Learned estimates of DFT results for real and hypothetical materials (not calculations):

According to ML-r²SCAN, V12ReOs3 in Fm-3 has a hydrostatic bulk modulus of 262 GPa.
According to ML-r²SCAN, trigonal La2YZn15Pd3Pt2 in P3m1 has a reflectivity at 633 nm of 65.0 %.
At the ML-HSE level, K4La2Te4Pd in R-3m shows a predicted E_g^dir (with SOC) of 1.48 eV.
At the ML-r2SCAN, against HSE06's band edges level, a Pt dopant on a Hf site in trigonal Hf2(CN2)N2 in P-3m1 shows an ionisation energy of the defect's deepest level with respect to the closer band edge of 1.44 eV.